crystal; method; electron barrier [eV]
lithium fluoride (001) with a copper(111) overlayer; ML-r2SCAN+rVV10 with HSE06 band edges; 6.43
Os(0001) on LiCl(001) (rock salt structure); ML-r2SCAN+rVV10 with HSE06 band edges; 4.29
tantalum(V) nitride (011) with an iridium(111) overlayer; ML-r2SCAN+rVV10 with HSE06 band edges; 0.51
Cu(001) on ZnAl2O4(001) (spinel structure); ML-r2SCAN+rVV10 with HSE06 band edges; 2.42
calcium oxide (110) with a Pt3Sn(111) overlayer; ML-r2SCAN+rVV10 with HSE06 band edges; 2.53
lanthanum scandate (010) with a gallium(010) overlayer; ML-r2SCAN+rVV10 with HSE06 band edges; 2.60
calcium molybdate (112) with a cobalt(0001) overlayer; ML-r2SCAN+rVV10 with HSE06 band edges; 0.75
lanthanum oxide (0001) with a zinc(0001) overlayer; ML-r2SCAN+rVV10 with HSE06 band edges; 2.05